Crystal & Functional & Remark & Result \\
\hline
β-(InxGa1−x)2O3 (x = 0.25)/β-Ga2O3 heterojunction on a (001) β-Ga2O3 substrate & an ML model of a dielectric-dependent hybrid + SOC & this method failed a lab check & CBO (β-Ga2O3 relative to β-In0.5Ga1.5O3) 0.3 eV \\
LaScO3/PbHfxTi1−xO3 (x = 0.75) heterojunction on a (001) SrHfO3 substrate & an ML model of a dielectric-dependent hybrid + SOC & this method failed a lab check & CBO (PbHf0.75Ti0.25O3 relative to LaScO3) -2.0 eV \\
BaxPb1−xHfO3 (x = 0.5)/BaZrO3 heterojunction on a (001) Ba0.5Sr0.5HfO3 substrate & an ML model of a dielectric-dependent hybrid + SOC & this method failed a lab check & CBO (BaZrO3 relative to Ba0.5Pb0.5HfO3) 0.2 eV \\
β-Al0.5In0.25Ga1.25O3/β-Al1.5Ga0.5O3 on β-Al0.75In0.25GaO3(001) & an ML model of a dielectric-dependent hybrid + SOC & this method failed a lab check & CBO (β-Al1.5Ga0.5O3 relative to β-Al0.5In0.25Ga1.25O3) 1.1 eV \\
BaZrxTi1−xO3 (x = 0.75)/LaScO3 heterojunction on a (001) Ba0.5Pb0.5SnO3 substrate & an ML model of a dielectric-dependent hybrid + SOC & this method failed a lab check & CBO (LaScO3 relative to BaZr0.75Ti0.25O3) 1.9 eV \\
BaSnO3/BiScO3 heterojunction on a (001) LaInO3 substrate & an ML model of a dielectric-dependent hybrid + SOC & this method failed a lab check & CBO (BiScO3 relative to BaSnO3) 1.5 eV \\
LaSc0.75In0.25O3/Ba0.5Pb0.5SnO3 on BaHf0.25Ti0.75O3(001) & an ML model of a dielectric-dependent hybrid + SOC & this method failed a lab check & CBO (Ba0.5Pb0.5SnO3 relative to LaSc0.75In0.25O3) -3.3 eV \\
β-(InxGa1−x)2O3 (x = 0.25)/β-Al0.25In0.25Ga1.5O3 heterojunction on a (010) β-Ga2O3 substrate & an ML model of a dielectric-dependent hybrid + SOC & this method failed a lab check & CBO (β-Al0.25In0.25Ga1.5O3 relative to β-In0.5Ga1.5O3) 0.5 eV \\
KxNa1−xNbO3 (x = 0.5)/BaxPb1−xSnO3 (x = 0.5) heterojunction on a (001) PbSnO3 substrate & an ML model of a dielectric-dependent hybrid + SOC & this method failed a lab check & CBO (Ba0.5Pb0.5SnO3 relative to K0.5Na0.5NbO3) 0.1 eV \\
PbSnO3/Y0.5Bi0.5ScO3 on BaSn0.5Ti0.5O3(001) & an ML model of a dielectric-dependent hybrid + SOC & this method failed a lab check & CBO (Y0.5Bi0.5ScO3 relative to PbSnO3) 1.4 eV \\
β-(AlxIn1−x)2O3 (x = 0.75)/β-AlInxGa1−xO3 (x = 0.25) heterojunction on a (010) β-Ga2O3 substrate & an ML model of a dielectric-dependent hybrid + SOC & this method failed a lab check & CBO (β-AlIn0.25Ga0.75O3 relative to β-Al1.5In0.5O3) -0.2 eV \\
Ca0.5Pb0.5Zr0.5Hf0.5O3/BaSnO3 heterojunction on a (001) BaHf0.75Ti0.25O3 substrate & an ML model of a dielectric-dependent hybrid + SOC & this method failed a lab check & CBO (BaSnO3 relative to Ca0.5Pb0.5Zr0.5Hf0.5O3) -2.9 eV \\
PbHfO3/SrxCa1−xHfO3 (x = 0.5) heterojunction on a (001) Sr0.5Pb0.5Sn0.75Ti0.25O3 substrate & an ML model of a dielectric-dependent hybrid + SOC & this method failed a lab check & CBO (Sr0.5Ca0.5HfO3 relative to PbHfO3) 1.9 eV \\
BaTiO3/LaAlxSc1−xO3 (x = 0.5) heterojunction on a (001) Ca0.5Pb0.5Sn0.5Ti0.5O3 substrate & an ML model of a dielectric-dependent hybrid + SOC & this method failed a lab check & CBO (LaAl0.5Sc0.5O3 relative to BaTiO3) 2.9 eV \\
PbZrxGe1−xO3 (x = 0.25)/PbTiO3 heterojunction on a (001) Sr0.5Pb0.5SnO3 substrate & an ML model of a dielectric-dependent hybrid + SOC & this method failed a lab check & CBO (PbTiO3 relative to PbZr0.25Ge0.75O3) -0.3 eV \\
KNbxSb1−xO3 (x = 0.25)/PbTiO3 heterojunction on a (001) LaGaO3 substrate & an ML model of a dielectric-dependent hybrid + SOC & this method failed a lab check & CBO (PbTiO3 relative to KNb0.25Sb0.75O3) 0.5 eV \\
LaxBi1−xScO3 (x = 0.5)/LaAlO3 heterojunction on a (001) PbSnO3 substrate & an ML model of a dielectric-dependent hybrid + SOC & this method failed a lab check & CBO (LaAlO3 relative to La0.5Bi0.5ScO3) 0.7 eV \\
BaTiO3/SrxPb1−xSnO3 (x = 0.5) heterojunction on a (001) KNbO3 substrate & an ML model of a dielectric-dependent hybrid + SOC & this method failed a lab check & CBO (Sr0.5Pb0.5SnO3 relative to BaTiO3) 0.5 eV \\
Sr0.5Pb0.5ZrO3/AgTaO3 on CaZr0.75Ti0.25O3(001) & an ML model of a dielectric-dependent hybrid + SOC & this method failed a lab check & CBO (AgTaO3 relative to Sr0.5Pb0.5ZrO3) -1.2 eV \\
YScO3/PbSnxTi1−xO3 (x = 0.5) heterojunction on a (001) Sr0.5Pb0.5Hf0.5Ti0.5O3 substrate & an ML model of a dielectric-dependent hybrid + SOC & this method failed a lab check & CBO (PbSn0.5Ti0.5O3 relative to YScO3) -2.6 eV \\
AgNbO3/SrTiO3 heterojunction on a (001) SrZr0.5Sn0.5O3 substrate & an ML model of a dielectric-dependent hybrid + SOC & this method failed a lab check & CBO (SrTiO3 relative to AgNbO3) 0.6 eV \\
SrxPb1−xZrO3 (x = 0.5)/YxBi1−xScO3 (x = 0.5) heterojunction on a (001) SrZr0.75Ti0.25O3 substrate & an ML model of a dielectric-dependent hybrid + SOC & this method failed a lab check & CBO (Y0.5Bi0.5ScO3 relative to Sr0.5Pb0.5ZrO3) -0.1 eV \\
LaScxLu1−xO3 (x = 0.5)/BaxPb1−xHfO3 (x = 0.5) heterojunction on a (001) KTa0.5Sb0.5O3 substrate & an ML model of a dielectric-dependent hybrid + SOC & this method failed a lab check & CBO (Ba0.5Pb0.5HfO3 relative to LaSc0.5Lu0.5O3) -2.2 eV \\
β-Al0.75In0.5Ga0.75O3/β-Ga2O3 on β-AlGaO3(−201) & an ML model of a dielectric-dependent hybrid + SOC & this method failed a lab check & CBO (β-Ga2O3 relative to β-Al0.75In0.5Ga0.75O3) -0.1 eV \\
La0.5Bi0.5Al0.75In0.25O3/NaTa0.25Sb0.75O3 on K0.5Ag0.5SbO3(001) & an ML model of a dielectric-dependent hybrid + SOC & this method failed a lab check & CBO (NaTa0.25Sb0.75O3 relative to La0.5Bi0.5Al0.75In0.25O3) -1.1 eV \\
β-(InxGa1−x)2O3 (x = 0.25)/β-(AlxIn1−x)2O3 (x = 0.75) heterojunction on a (001) β-Ga2O3 substrate & an ML model of a dielectric-dependent hybrid + SOC & this method failed a lab check & CBO (β-Al1.5In0.5O3 relative to β-In0.5Ga1.5O3) 1.1 eV \\
NaTaO3/SrSnxTi1−xO3 (x = 0.25) heterojunction on a (001) La0.5Y0.5ScO3 substrate & an ML model of a dielectric-dependent hybrid + SOC & this method failed a lab check & CBO (SrSn0.25Ti0.75O3 relative to NaTaO3) -0.2 eV \\
β-AlInxGa1−xO3 (x = 0.5)/β-(AlxGa1−x)2O3 (x = 0.75) heterojunction on a (010) β-Ga2O3 substrate & an ML model of a dielectric-dependent hybrid + SOC & this method failed a lab check & CBO (β-Al1.5Ga0.5O3 relative to β-AlIn0.5Ga0.5O3) 1.4 eV \\
KxAg1−xNbO3 (x = 0.5)/KTaO3 heterojunction on a (001) LaIn0.25Y0.75O3 substrate & an ML model of a dielectric-dependent hybrid + SOC & this method failed a lab check & CBO (KTaO3 relative to K0.5Ag0.5NbO3) 0.5 eV \\
BaxSr1−xTiO3 (x = 0.5)/LaAlO3 heterojunction on a (001) NdGaO3 substrate & an ML model of a dielectric-dependent hybrid + SOC & this method failed a lab check & CBO (LaAlO3 relative to Ba0.5Sr0.5TiO3) 1.9 eV \\
CaZrxSn1−xO3 (x = 0.5)/AgNbO3 heterojunction on a (001) PbTiO3 substrate & an ML model of a dielectric-dependent hybrid + SOC & this method failed a lab check & CBO (AgNbO3 relative to CaZr0.5Sn0.5O3) -3.1 eV \\
SrZrO3/BiGaxLu1−xO3 (x = 0.5) heterojunction on a (001) BiGaO3 substrate & an ML model of a dielectric-dependent hybrid + SOC & this method failed a lab check & CBO (BiGa0.5Lu0.5O3 relative to SrZrO3) -1.0 eV \\